At the ML-PBEsol level, Pt2 Sc1 Sr3 in I4/mmm shows a phonon-limited resistivity at 300 K of 37.1 μΩ cm. According to ML-PBEsol+SOC, Ba3 Mg4 in I4/mmm has a phonon-limited resistivity at 300 K of 61 μΩ cm. At the ML-r²SCAN level, Ba3 Bi4 Sn3 in I4̄3d shows a phonon-limited resistivity at 300 K of 205 μΩ cm. According to ML-PBEsol+SOC, In3 Pd1 Pt1 Ti3 in I4/mcm has a phonon-limited resistivity at 300 K of 76 μΩ cm. According to ML-r²SCAN, Ta11 W1 in Cmmm has a phonon-limited resistivity at 300 K of 18.1 μΩ cm. According to ML-r²SCAN, Ca2 In1 Si2 in P4/mbm has a phonon-limited resistivity at 300 K of 35.2 μΩ cm. According to ML-r²SCAN, Al1 Si1 Zn6 in I4₁/a has a phonon-limited resistivity at 300 K of 9.7 μΩ cm. At the ML-PBEsol level, Hf4 N5 Rb1 in P6₃mc shows a phonon-limited resistivity at 300 K of 31.6 μΩ cm. At the ML-r²SCAN level, Mn7AlV3ZnCo15 in P31m shows a phonon-limited resistivity at 300 K of 50 μΩ cm. According to ML-PBEsol+SOC, ZrScTe in P4/nmm has a phonon-limited resistivity at 300 K of 45.6 μΩ cm. At the ML-r²SCAN level, Ag1 Al3 Ni1 Pr1 in P6̄m2 shows a phonon-limited resistivity at 300 K of 19.5 μΩ cm. According to ML-r²SCAN, Ac2 N1 Ni1 in Cmcm has a phonon-limited resistivity at 300 K of 49 μΩ cm.